Machine-learning estimates, not calculations

ML-r²SCAN+rVV10 predicts that body-centered cubic K (100) on FeB-type ZrGe (010) has an ideal work of separation of 0.88 J/m². ML-r²SCAN+rVV10 predicts that cubic NiAl (110) on orthorhombic CaTi2O4 (021) has an ideal work of separation of 2.58 J/m². ML-r²SCAN+rVV10 predicts that Pm-3m Sc3InN(110) on P31c Si3N4(10-10) (remark: this method failed a lab check: work of separation) has an ideal work of separation of 2.95 J/m². ML-r²SCAN+rVV10 gives P63/m LaBr3(10-10) on R3m ZrCl2(0001) an ideal work of separation of 0.21 J/m². ML-r²SCAN+rVV10 gives hexagonal TiSe (10-10) on normal spinel MgIn2S4 (100) (remark: this method failed a lab check: work of separation) an ideal work of separation of 1.19 J/m². ML-r²SCAN+rVV10 gives hexagonal TaS2 (0001) on tetragonal Ta2Si (112) an ideal work of separation of 2.57 J/m². ML-r²SCAN+rVV10 gives hexagonal SrPd5 (11-21) on 413 MAX phase AlTi4N3 (0001) an ideal work of separation of 4.39 J/m². ML-r²SCAN+rVV10 gives cubic LuS (100) on tetragonal NbAs (001) an ideal work of separation of 2.6 J/m². ML-r²SCAN+rVV10 gives B1 LiF (100) on cubic CdS (100) an ideal work of separation of 0.38 J/m². ML-r²SCAN+rVV10 predicts that C2/c Cu6Sn5(001) on Pna21 CdP2(100) (remark: this method failed a lab check: work of separation) has an ideal work of separation of 1.15 J/m². ML-r²SCAN+rVV10 predicts that cubic ScPd3 (100) on hexagonal WC (10-10) has an ideal work of separation of 4.59 J/m². ML-r²SCAN+rVV10 gives the interface between Cu3Au (111) and corundum-structured Ga2O3 (11−20) (remark: this method failed a lab check: a work of adhesion's change between two substrates) an ideal work of separation of 1.17 J/m². ML-r²SCAN+rVV10 gives tetragonal TiH2 (101) on hexagonal SrIn2P2 (0001) (remark: this method failed a lab check: work of separation) an ideal work of separation of 1.58 J/m². ML-r²SCAN+rVV10 predicts that Pm-3m SrTl(110) on P4/mmm FePt(001) has an ideal work of separation of 2.64 J/m². ML-r²SCAN+rVV10 gives the interface between AgMg (110) and BaF2 (110) (remark: this method failed a lab check: a work of adhesion's change between two substrates) an ideal work of separation of 0.7 J/m². ML-r²SCAN+rVV10 gives tetragonal Nb5Si3 (110) on trigonal Ti2O (0001) an ideal work of separation of 4.85 J/m².